ML-r2SCAN+rVV10 gives a-As-Si (48 at.% Si, balance As) (remark: a learned potential made the glass) a Young's modulus (Y) of 61 GPa.

ML-r2SCAN+rVV10 predicts that amorphous silicon lanthanum magnesium potassium oxide (La/(Si+La+Mg+K) = 0.27, Mg/(Si+La+Mg+K) = 0.2, K/(Si+La+Mg+K) = 0.03) (remark: a learned potential made the glass) has a mass density ρm of 3.88 g/cm3.